Surrogate-model predictions

1. I4/mmm Gd2BiO2(001) on Pnma Ru4Si3(001): ML-r2SCAN+rVV10 work of separation 2.9 J/m²